Task: estimate the ML-r2SCAN+rVV10 result for Bi(0001) on CaCO3(10−14) (calcite structure) (remark: this method failed a lab check).
Answer: adhesion work (no more than twice the surface energy of the metal) 0.274 J/m2

Task: estimate the ML-r2SCAN+U result for Cu2Si2O7 (space group R3).
Answer: negative ratio of transverse to axial strain 0.259

Task: estimate the ML-r2SCAN+U result for triclinic Rb2ZnPu3O12 (space group P-1, No. 2).
Answer: estimated smallest direct gap 1.33 eV

Q: What does ML-r2SCAN give for tetragonal IFe4Si2 (space group P42/mnm, No. 136)?
A: The absolute value of the spin polarization at E_F is 18.0 %.

Q: What does ML-r2SCAN+rVV10 give for monoclinic NaGeTeAsSeS (space group C2/m, No. 12) (at T = 300 K)?
A: The polycrystalline lattice thermal conductivity (100 nm grain size) is 1.04 W m-1 K-1.

Task: estimate the ML-r2SCAN result for Rb2CN2 (space group C2/m).
Answer: electronic dipole polarizability 8.8 Å³ per formula unit

Q: What does ML-r2SCAN give for tetragonal Rh2YTi (space group I4/mmm, No. 139)?
A: The atomic volume is 17.2 Å3/atom.

Q: What does ML-r2SCAN give for Sr4PbO5 (space group C2/m)?
A: The longitudinal wave velocity is 5.10 km s⁻¹.

Task: estimate the ML-r2SCAN result for rhombohedral Y2ScInS6 (space group R3, No. 146).
Answer: magnitude of the piezoelectric charge constant under hydrostatic pressure 2.97 pC/N

Q: What does ML-r2SCAN+rVV10 give for tetragonal AlInSe2 (space group I-42m, No. 121)?
A: The highest longitudinal-optic mode frequency at the Brillouin zone centre is 419 cm^-1.

Q: What does ML-r2SCAN give for tetragonal Ba2AgIn3Pb4 (space group P-4m2, No. 115)?
A: The RMS Fermi velocity is 7.76 ×10⁵ m/s.

Task: estimate the ML-r2SCAN result for TaRh6In (space group P4/mmm).
Answer: Q_LSP (−ε′/ε″) at 633 nm 0.10

Q: What does ML-r2SCAN give for cubic V6CrRu (space group Pm-3, No. 200)?
A: The solar absorptivity of the opaque material is 34.1 %.

Task: estimate the ML-HSE06 + spin-orbit coupling result for the InAs/In0.375Ga0.625As0.75Sb0.25 heterojunction, pseudomorphic on AlAs(001).
Answer: estimated band gap of the second layer 0.508 eV

Q: What does ML-r2SCAN give for tetragonal Cu4CdS4 (space group I-42m, No. 121)?
A: The spin polarization at the Fermi level is -10 %.

Q: What does ML-r2SCAN give for triclinic Na9SrNi2O9 (space group P-1, No. 2)?
A: The Θ_CW is -14 K.

Task: estimate the ML-r2SCAN+U result for cubic BeFeS2 (space group Fd-3m, No. 227).
Answer: ρ_calc 3.53 g/cc

Q: What does ML-r2SCAN shifted to the HSE06 gap + spin-orbit coupling give for BiBr2F (space group C2/m)?
A: The photovoltaic efficiency limit of a 0.5 μm film from direct optical transitions is 4.6 %.

Task: estimate the ML-r2SCAN result for rhombohedral HfNi3Cu2 (space group R3m, No. 160).
Answer: μ_0M_s 0.027 T

Q: What does ML-r2SCAN, of the electrons alone, at long wavelengths give for monoclinic Ba6La2Ga4O15 (space group Cc, No. 9)?
A: The birefringence is 0.021.

Task: estimate the ML-PBEsol+U result for rhombohedral Ba6Mg5O15 (space group R32, No. 155).
Answer: band strength A of the most intense IR absorption 2202 km/mol

Task: estimate the ML-r2SCAN result for orthorhombic CeBeSc2N4 (space group Pna21, No. 33).
Answer: valence-band separation E_v1 − E_v2 0.005 eV

Q: What does ML-r2SCAN give for orthorhombic Nb3Rh2In3 (space group Pmmm, No. 47)?
A: The ε_2 at 2 eV excluding the intraband (Drude) term is 23.8.

Task: estimate the ML-r2SCAN result for a rhombohedral Sr4SnO6(01-12) slab (space group R-3c, No. 167) (from the bulk band edges).
Answer: CBM depth below vacuum 0.25 eV